Estimates, from a fitted model

# ML-estimated band gap [eV]; ML-estimated volume per atom [Å³ per atom]; ML-estimated bulk modulus [GPa]; ML-estimated Young modulus [GPa]; ML-estimated thermal conductivity [W/m·K]
ZnCO2.85As0.15, 4.70, 10.2, 110, 109, 2.67
TeGe₀.₈₃Pb₀.₁₇, 0.53, 29, 34.6, 45.8, 0.99
ZrTe0.6S0.4Se, 0.60, 26, 37.1, 54, 2.58
Sc₁.₉₅In₀.₀₅O₃ (Ia-3), 5.95, 11.9, 188, 226, 12.7
Co2.6Mg0.4Ge2O8, 2.75, 10.1, 195, 212, 5.5
PrRbS₄, 2.41, 26, 39.7, 49.8, 1.36
Cu₂EuSe₂, 1.73, 21, 56, 66, 1.53
Ba₂FeO₆Sb (Fm-3m), 2.11, 13.4, 161, 211, 5.0